Estimates, from a fitted model

For each compound: ML-estimated static dielectric constant ε(0); ML-estimated band gap [electronvolts]; ML-estimated formation enthalpy [eV/atom]; ML-estimated thermal conductivity k [W m⁻¹ K⁻¹]
Mn3PrTa3O12 (manganese praseodymium tantalum oxide) = 26.4 2.91 -2.9 1.71
GeMg4N4 = 10.7 3.31 -0.9 6.7
Ho2Se3 (holmium selenide) = 15.3 2.01 -2.1 1.98
ZnFeF4 (zinc iron fluoride) = 7.6 5.06 -2.5 2.75
BiI2KO4S = 14.7 2.69 -1.4 0.77
ClSb = 18.5 1.53 -0.55 1.24
SnGeO3 = 10.3 2.84 -1.7 10.2
CaHfNb2O11Sr3 = 33.9 4.00 -3.4 1.55
Sr2Ce0.0169Nd0.0011DyNbO6.04 = 29.0 3.83 -3.4 2.28
LiCu0.8Zn0.2VO4 = 11.2 2.16 -2.1 2.23
SrGdInO4 = 17.9 4.53 -3.0 2.46
As0.03P0.97 = 11.9 0.49 -0.02 13.9
Dy2Be2SiS7 = 12.0 3.17 -1.6 1.71
SrGd2Al6SnO15 = 14.0 5.67 -3.4 2.71
K3YSnF10 (potassium yttrium tin fluoride) = 7.2 7.47 -3.4 1.58
In0.66B0.34N = 12.6 2.02 -0.34 14.2